At the ML-r²SCAN+rVV10 level, non-crystalline (TeO2)0.667(Ta2O5)0.233(B2O3)0.1 (remark: a learned potential made the glass) shows a Young's modulus of elasticity of 60 GPa.
At the ML-r²SCAN+rVV10 level, non-crystalline In22Ge25Se53 (at.%) (remark: a learned potential made the glass) shows a Young's modulus of elasticity of 32.3 GPa.
According to ML-r²SCAN+rVV10, amorphous Hf47Zr41Ti12 oxide (remark: a learned potential made the glass) has a Young's modulus of elasticity of 142 GPa.
At the ML-r²SCAN+rVV10 level, non-crystalline (SnO2)0.93(SiO2)0.07 (remark: a learned potential made the glass) shows a Young's modulus of elasticity of 121 GPa.
According to ML-r²SCAN+rVV10, non-crystalline (HfO2)0.601(BaO)0.197(SiO2)0.166(Al2O3)0.036 (remark: a learned potential made the glass) has a Young's modulus of elasticity of 96 GPa.
At the ML-r²SCAN+rVV10 level, non-crystalline (SiO2)0.462(BaO)0.359(GeO2)0.154(B2O3)0.026 (remark: a learned potential made the glass) shows a Young's modulus of elasticity of 51.4 GPa.
According to ML-r²SCAN+rVV10, non-crystalline Nb20Te53S27 (at.%) (remark: a learned potential made the glass) has a Young's modulus of elasticity of 24.8 GPa.
According to ML-r²SCAN+rVV10, non-crystalline Ga26Ge49Te16Se9 (at.%) (remark: a learned potential made the glass) has a Young's modulus of elasticity of 62 GPa.